Estimates for ideal, clean interfaces

ZrS2(0001) with a NbRuSb(100) overlayer by surrogate r2SCAN+rVV10 → work of separation 1.24 J m-2
CuCrO2(1-102) with a ThGe(100) overlayer by surrogate r2SCAN+rVV10 (remark: this method failed a lab check: work of separation) → work of separation 1.46 J m-2
Pm-3m SmRh(110) on Pbam Ca2SnO4(101) by surrogate r2SCAN+rVV10 (remark: this method failed a lab check: work of separation) → work of separation 1.85 J m-2
MnPt(001) with a NbAu2(11-20) overlayer by surrogate r2SCAN+rVV10 → work of separation 3.82 J m-2
InSb(110) with a TaTe4(100) overlayer by surrogate r2SCAN+rVV10 (remark: this method failed a lab check: work of separation) → work of separation 0.39 J m-2
wurtzite-type GaN(11−20) with a TiN(001) overlayer by surrogate r2SCAN+rVV10 (remark: this method failed its lab check) → work of separation 1.19 J m-2
Bi2TeO6(010) with a CuCl(110) overlayer by surrogate r2SCAN+rVV10 → work of separation 0.26 J m-2
Sr2ZnN2(110) with an Ag2ZnSnS4(110) overlayer by surrogate r2SCAN+rVV10 → work of separation 0.95 J m-2
SrF2(110) with a PtP2(110) overlayer by surrogate r2SCAN+rVV10 → work of separation 0.55 J m-2
Co2MnGe(100) with a TbAs(100) overlayer by surrogate r2SCAN+rVV10 → work of separation 3.05 J m-2
Ir(100) with a Pt(111) overlayer by surrogate r2SCAN+rVV10 → work of separation 4.7 J m-2
hexagonal NbN(10-10) with a BaNb4O6(100) overlayer by surrogate r2SCAN+rVV10 → work of separation 3.88 J m-2
TiSi2(010) (C54 type) with a Mg(0001) overlayer by surrogate r2SCAN+rVV10 (remark: this method has passed no lab check, and failed one on pairs that react) → work of separation 1.74 J m-2
CoSi(110) with a CoGe(001) overlayer by surrogate r2SCAN+rVV10 → work of separation 3.36 J m-2
P4/mmm NbRu(110) on Pna21 ZnCl2(010) by surrogate r2SCAN+rVV10 (remark: this method failed a lab check: work of separation) → work of separation 1.65 J m-2
R-3m LiPb(10-11) on Pnma Nb2C(100) by surrogate r2SCAN+rVV10 → work of separation 2.5 J m-2